Output of a DFT surrogate for materials that may not exist (not simulated directly).

| Crystal | Functional | Remark | Young's modulus [GPa] |
|---|---|---|---|
| Li0.71Al0.29O0.79 glass | ML-r²SCAN+rVV10 | a learned potential made the glass | 88 |
| La0.46Zr0.31Hf0.23O1.77 glass | ML-r²SCAN+rVV10 | a learned potential made the glass | 106 |
| amorphous N57Y43 oxide | ML-r²SCAN+rVV10 | a learned potential made the glass | 64 |
| amorphous Ge70Hf20Co10 oxide | ML-r²SCAN+rVV10 | a learned potential made the glass | 66 |